{"compound": "glassy SiO2–ZnO–B2O3–Al2O3 (48.1 mol% SiO2, 28.4 mol% ZnO, 13 mol% B2O3, 10.5 mol% Al2O3)", "method": "ML-r²SCAN+rVV10", "remark": "a learned potential made the glass", "Young's modulus [GPa]": 64}
{"compound": "copper containing dissolved gold at 850 kelvin", "method": "ML-r2SCAN", "GB segregation free energy [eV]": -0.32}
{"compound": "Cu15RuO16", "space_group": "Pmmm", "method": "ML-r2SCAN", "bulk modulus K [GPa]": 144}
{"compound": "MnPt3", "space_group": "I41/a", "method": "ML-PBEsol", "resistivity ρ at 300 K [μΩ cm]": 39.6}